Values estimated by a neural network for real and hypothetical materials (not calculations):

| Formula | Space group | Theory | Remark | Minimal lattice thermal conductivity (k<sub>min</sub>) [W/m·K] |
|---|---|---|---|---|
| hexagonal OTeY<sub>2</sub> | P6<sub>3</sub>/mmc | ML-r2SCAN+rVV10 | probably metallic, and in good metals electrons carry most of the heat | 0.81 |
| monoclinic AlPd<sub>4</sub>Ti | C2/m | ML-r²SCAN | probably metallic, and in good metals electrons carry most of the heat | 0.8 |
| monoclinic NO<sub>4</sub>Sm | C2/c | ML-r²SCAN | - | 1.2 |
| orthorhombic CuSc<sub>2</sub>Tc | Pmma | ML-r²SCAN | probably metallic, and in good metals electrons carry most of the heat | 0.9 |
| trigonal AgLi<sub>2</sub>PS<sub>4</sub> | P3m1 | ML-r²SCAN | - | 0.67 |
| hexagonal Au<sub>3</sub>CuIn<sub>3</sub>Pd<sub>2</sub> | P-62m | ML-r²SCAN | probably metallic, and in good metals electrons carry most of the heat | 0.55 |
| tetragonal CeHfO<sub>6</sub>Ti | I4mm | ML-r²SCAN | - | 1.3 |
| Na3GaWO5 | P-1 | ML-r²SCAN | - | 1.3 |
| hexagonal CuSb<sub>2</sub>Sc<sub>3</sub>Zr<sub>3</sub> | P-62m | ML-r²SCAN | probably metallic, and in good metals electrons carry most of the heat | 0.80 |
| monoclinic MoS<sub>4</sub>Ti<sub>2</sub> | C2/m | ML-r²SCAN | probably metallic, and in good metals electrons carry most of the heat | 1.2 |
| orthorhombic ordered Ca<sub>3</sub>CTe<sub>1.5</sub>Se<sub>0.5</sub> | Pmc2<sub>1</sub> | ML-r²SCAN | - | 0.61 |
| monoclinic Ga<sub>2</sub>RuSc<sub>2</sub> | C2/m | ML-r²SCAN | probably metallic, and in good metals electrons carry most of the heat | 0.77 |
| V2O5 | C2/c | ML-r²SCAN | - | 1.9 |
| cubic NiV<sub>5</sub>Zr | Fm-3m | ML-r²SCAN | probably metallic, and in good metals electrons carry most of the heat | 1.1 |
| TeCo3C4 | Pm | ML-r²SCAN | probably metallic, and in good metals electrons carry most of the heat | 1.3 |
| trigonal Ba<sub>3</sub>N<sub>2</sub> | P-3m1 | ML-r²SCAN | - | 0.33 |
| BaMg5In7 | Imm2 | ML-r²SCAN | probably metallic, and in good metals electrons carry most of the heat | 0.49 |
| tetragonal Ga<sub>2</sub>MgS<sub>4</sub> | I-42m | ML-r2SCAN+rVV10 | - | 0.76 |
| tetragonal BaBiLa | I4/mmm | ML-r2SCAN+rVV10 | probably metallic, and in good metals electrons carry most of the heat | 0.29 |
| SrIn2Sn4Pt15 | I4mm | ML-r²SCAN | probably metallic, and in good metals electrons carry most of the heat | 0.63 |
| tetragonal CrO<sub>6</sub>SiSr<sub>2</sub> | I4/m | ML-r2SCAN+U | - | 2.0 |
| tetragonal Ca<sub>2</sub>Nb<sub>4</sub>Pd<sub>3</sub>Zn | P-4m2 | ML-r²SCAN | probably metallic, and in good metals electrons carry most of the heat | 0.68 |
| monoclinic GdV<sub>4</sub> | C2/m | ML-r²SCAN | probably metallic, and in good metals electrons carry most of the heat | 0.73 |
| monoclinic Mo<sub>8</sub>Ni<sub>3</sub>Zn | Cm | ML-r²SCAN | probably metallic, and in good metals electrons carry most of the heat | 1.2 |